Approximate values from a learned model

Calculations on the (21-31) calcium plumbate surface (R-3) with ML-DFT (r2SCAN) yield an ionization energy of 4.89 eV. Calculations on the (100) Sr2GeOF6 surface (C2/m) with ML-r2SCAN+U+rVV10 yield an ionization energy of 7.76 eV. Calculations on the (001) MgGaSiN3 surface (Cc) with ML-DFT (r2SCAN) yield an ionization energy of 5.39 eV. Calculations on the (0001) surface of GdBi5Ge6Te15 (P31m) with ML-r2SCAN+rVV10 yield an ionization energy of 5.26 eV.